formula & space group & case & method & remark & E_vac − E_VBM [eV] \\
\hline
Ge3WN6 & P-6m2 & (10-11) surface plane, from the bulk band edges & ML-DFT (r2SCAN) & - & 5.85 \\
Ag2CdSnSe3S & Cm & (010) surface, from the bulk band edges & ML-r2SCAN+rVV10 & - & 5.79 \\
LiTlFe2Cl6 & C2/m & (201) surface plane, from the bulk band edges & ML-r2SCAN+U+rVV10 & - & 6.35 \\
Nd3Si2O8Cl & C2/c & (100) surface plane, from the bulk band edges & ML-hybrid DFT (HSE06) & 4f levels left out & 7.36 \\
CaZr(PO4)2 & C2/m & (112) surface plane, from the bulk band edges & ML-hybrid DFT (HSE06) & - & 8.95 \\
Li2PbNiO4 & Imma & (011) surface plane, from the bulk band edges & ML-hybrid DFT (HSE06) & - & 5.79 \\
LaAlO3 (lanthanum aluminate) & P2_1/m & (11-1) surface plane, from the bulk band edges & ML-DFT (r2SCAN) & - & 6.38 \\
WO3 (tungsten trioxide) & Pna2_1 & (100) surface plane, from the bulk band edges & ML-hybrid DFT (HSE06) & - & 9.29 \\
FeGeF7 & Imm2 & (013) surface plane, from the bulk band edges & ML-hybrid DFT (HSE06) & - & 12.04 \\
LiInP2O7 & P21/c & (001) surface, from the bulk band edges & ML-hybrid DFT (HSE06) & - & 9.24 \\
Mg2CdS3 & Cmc2_1 & (110) surface plane, from the bulk band edges & ML-r2SCAN+rVV10 & - & 6.76 \\
Ca(ClO2)2 (calcium chlorite) & Ccce & (010) surface plane, from the bulk band edges & ML-hybrid DFT (HSE06) & - & 7.59 \\
Ba2Ti6O13 & C2/m & (20-1) surface plane, from the bulk band edges & ML-hybrid DFT (HSE06) & - & 3.44 \\
MnSn(PO4)2 & C2/m & (101) surface plane, from the bulk band edges & ML-r2SCAN+U & - & 7.23 \\
In(ClO3)3 & P6_3 & (10-10) surface plane, from the bulk band edges & ML-DFT (r2SCAN) & - & 9.04 \\
FeHg4PbO5 & Pbam & (010) surface plane, from the bulk band edges & ML-hybrid DFT (HSE06) & - & 5.48 \\
SrScAlTiO6 & P2_1 & (110) surface plane, from the bulk band edges & ML-hybrid DFT (HSE06) & - & 6.90 \\
C15H14N4O4 & P-1 & (010) surface plane, from the bulk band edges & ML-r2SCAN+U & - & 5.40 \\
Al2(SeO3)3 (aluminum selenite) & P6_3/m & (10-10) surface plane, from the bulk band edges & ML-hybrid DFT (HSE06) & - & 8.98 \\
K3InAs2 & P2_1/c & (001) surface plane, from the bulk band edges & ML-r2SCAN+rVV10 & - & 2.60 \\
K3SiBAs2P & C2/c & (001) surface plane, from the bulk band edges & ML-r2SCAN+rVV10 & - & 2.97 \\
MgVO3 & Cmcm & (110) surface plane, from the bulk band edges & ML-r2SCAN+U & - & 5.01 \\
Lu3CuO5 & Pnma & (011) surface, from the bulk band edges & ML-DFT (r2SCAN) & - & 4.82 \\
YMnInSe3 & P2_1/m & (001) surface plane, from the bulk band edges & ML-r2SCAN+rVV10 & - & 5.06 \\
La6CuAg3O14 & P6_3mc & (10-10) surface plane, from the bulk band edges & ML-r2SCAN+U & - & 4.89 \\
Ca3Sn2O7 & P2_1/c & (001) surface plane, from the bulk band edges & ML-hybrid DFT (HSE06) & - & 6.62 \\
AcMn2PaO8 & I-4 & (100) surface plane, from the bulk band edges & ML-hybrid DFT (HSE06) & - & 7.27 \\
Mn3CuNiO6 & P-1 & (1-10) surface plane, from the bulk band edges & ML-r2SCAN+U & - & 4.82 \\
Er2O2S (erbium oxysulfide) & P-3m1 & (0001) surface plane, from the bulk band edges & ML-DFT (r2SCAN) & 4f levels left out & 5.56 \\
SrMg7N48 & P4mm & (111) surface plane, from the bulk band edges & ML-hybrid DFT (HSE06) & - & 6.90 \\
ikaite (CaCO3·6H2O) & - & (100) surface plane, from the bulk band edges & ML-hybrid DFT (HSE06) & - & 7.01 \\
HfMoO4 & Pc & (010) surface, from the bulk band edges & ML-r2SCAN+U & - & 6.25 \\